Q: What does ML-r2SCAN with HSE06 band edges give for the RuZn₃/ZnO (0001) contact (remark: this method failed a lab check)?
A: The electron barrier is -0.04 eV.

Q: What does ML-r2SCAN+rVV10 give for C₈H₂₄AuIAs₂ [Cmcm]?
A: The predicted band gap is 3.29 eV.

Q: What does ML-r2SCAN+rVV10 give for a Cu₃Au (111) contact to monolayer GaTe?
A: The unrelaxed work of separation is 0.73 J/m².

Task: estimate the ML-r2SCAN+rVV10 result for NO2F [Fdd2].
Answer: predicted band gap 4.97 eV

Task: estimate the ML-HSE06 hybrid DFT result for the Zn self-interstitial (Znᵢ) in LiZnPO₄ (lithium zinc orthophosphate) [P2₁/c] (remark: further charges may be stable).
Answer: transition level above valence band (+1/0) 3.57 eV

Task: estimate the ML-r2SCAN+rVV10 result for the KNbO₃ (100) (Amm2)/Cr₂O₃ (0001) (R3̄c) interface (remark: this method failed a lab check).
Answer: work of separation 1.16 J/m²

Q: What does ML-r2SCAN meta-GGA give for Ag2GaAlSe4 [I-4]?
A: The bulk modulus is 58 GPa.

Q: What does ML-r2SCAN+rVV10 with HSE06 band edges give for a film of ThIr₅ (101̄0) (P6/mmm) on GaAs (110) (F4̄3m) (remark: this method failed a lab check)?
A: The electron barrier is 0.66 eV.

Q: What does ML-HSE06 + SOC give for In₀.₅₆₂₅Ga₀.₄₃₇₅P/In₀.₁₈₇₅Al₀.₈₁₂₅As₀.₄₃₇₅P₀.₅₆₂₅, (001) orientation, at the in-plane lattice constant of In₀.₁₈₇₅Al₀.₈₁₂₅P (remark: this method failed a lab check)?
A: The hole barrier from the first layer into the second is 0.25 eV.

Q: What does ML-r2SCAN meta-GGA give for HfNi₅P₃ [Cmcm]?
A: The formation energy is -0.75 eV/atom.

Task: estimate the ML-r2SCAN meta-GGA result for ZnTa2O6 [Pnma].
Answer: mean lattice thermal conductivity with one isotope of each element at 300 K by the Boltzmann equation in r2SCAN 3.6 W/(m K)

Q: What does ML-r2SCAN meta-GGA give for La₈Mo₅Zn [I4̄]?
A: The plasma frequency is 1.63 eV.